Approximate values from a learned model (not calculations):

gadolinium disilicide on AlGaN₂(0001) by ML-r2SCAN → interface energy 0.5 J/m²
interface of Zn₀.₆₈₇₅Hg₀.₃₁₂₅S with Ga₀.₇₅Al₀.₂₅Sb on a (001) GaSb substrate by ML-HSE06 + SOC (remark: this method failed a lab check) → electron barrier from the first layer into the second 1.0 eV
Ni₅InAs (P4/mmm, No. 123) by ML-r2SCAN → bulk modulus 172 GPa
Ti₂In₅ on aluminum nitride (0001) by ML-r2SCAN → interface energy 1.8 J/m²
ZrPdAgAu (Pmn21), (120) surface by ML-r2SCAN → surface energy 1.4 J/m2
Ag2HgGe3Te3S3 (Cm) by ML-r2SCAN+rVV10 → hole mass 0.6 m_e
LiGa₂Al₂As₃Se₂ (I-4m2, No. 119) by ML-r2SCAN+rVV10 → bulk modulus 60 GPa
Sr₃CrB₃₃N₃₆ (Pm-3m, No. 221), calculated at 300 K by ML-r2SCAN → isotopically pure lattice thermal conductivity 23 W/(m K)
Ta₂AlC on InGaAs₂(110) by ML-r2SCAN → interface energy 0.6 J/m²
Bi₄CdO₇ (C2/m, No. 12) by ML-r2SCAN → hole mass 2.1 m_e
amorphous Ge–C–O (70 at.% Ge, 19 at.% C and 11 at.% O, density 2.358 g/cm³) by ML-r2SCAN+rVV10 (remark: a learned potential made the glass) → formation energy 0.1 eV/atom
Cu₂MgSnS₄ (I-4m2, No. 119), (100)-oriented surface by ML-r2SCAN → surface energy 0.6 J/m2